Estimates, from a fitted model

Columns: ML-estimated band gap E_g [electron volts]; ML-estimated Debye temperature [K]; ML-estimated enthalpy of formation ΔH_f [eV/atom]; ML-estimated heat conductivity [W/(m K)]
LiGa0.7Al0.3Te2: 2.1, 194, -0.74, 3.13
MnBiO2Br: 2.4, 217, -1.49, 1.34
LaAg2I5 [R-3m]: 3.0, 109, -1.05, 0.351
Ba2Nb6Ti2O21: 3.1, 446, -3.07, 1.64
Ag2S0.93Se0.07: 1.1, 146, -0.12, 0.282
Cs6Ta1.7Nb2.3S25: 1.9, 175, -0.94, 0.73
SrMgS4Si: 4.1, 326, -1.61, 1.48
P0.9As0.1I3: 2.3, 103, -0.13, 0.73